Formula, Symmetry, Case, Functional, Remark, Result
HfGa3 on Ge(111), -, -, ML-r²SCAN, -, interfacial energy γ 0.96 J/m²
amorphous Sb39Ga16Se45, -, -, ML-r2SCAN+rVV10, a learned potential made the glass, formation energy -0.26 eV/atom
tetragonal dibarium silicide(116) slab, I4/mmm, -, ML-r2SCAN+rVV10, -, electron work function 2.17 eV
orthorhombic Ga2ScN3, Imm2, -, ML-HSE06, -, optical permittivity ε_opt 5.51
amorphous Ti68Sr19Al13 oxide, -, -, ML-r²SCAN, a learned potential made the glass, static k value 21.5
Hf2Ni/CdSe(0001) interface, -, -, ML-r2SCAN with HSE06 band edges, this method failed a lab check, Ec − EF at the interface -0.51 eV
orthorhombic Cs4Mg3H10, Cmce, substitutional Mn impurity at the Mg site, ML-HSE06, further charges may be stable, (+/0) level relative to the valence band maximum 1.61 eV
monoclinic TlCr3O5, C2/m, -, ML-r²SCAN, -, hole effective mass mh* 4.4 mₑ
Si2GeN, P63/mmc, (20-21) surface, ML-r²SCAN, -, surface energy per unit area 1.18 J/m²
monoclinic Ba2SiTe2Se2, P21/m, T/K = 300, ML-r2SCAN+rVV10, -, isotopically pure κph 0.94 W/(m K)
Sc6ZnSb2, P-62m, "neutral Zn vacancy, Zn-rich", ML-r²SCAN, -, formation energy E_f 1.94 eV
InP/ZnSe on InP(001), -, -, ML-HSE06 + spin-orbit coupling, this method failed a lab check, CBO (ZnSe relative to InP) 0.30 eV